{"compound": "TiMoTc2", "space_group": "Fm-3m", "method": "ML-r2SCAN meta-GGA", "resistivity at 300 K [μΩ cm]": 11}
{"compound": "Sc6MnIn2", "space_group": "P-62m", "system": "(0001) surface plane", "method": "ML-r2SCAN meta-GGA", "adsorption energy of S by r2SCAN [eV]": -3.9}
{"compound": "glassy Se-Te-Sb (37 at.% Te and 20 at.% Sb, balance Se)", "method": "ML-r2SCAN+D3", "remark": "a learned potential made the glass", "formation energy [eV/atom]": 0.0}
{"compound": "SrO (strontium oxide)", "space_group": "Fm-3m", "system": "Fe substitutional on Sr", "method": "ML-HSE06 hybrid DFT", "remark": "further charges may be stable", "transition level above valence band (0/-1) [eV]": 4.2}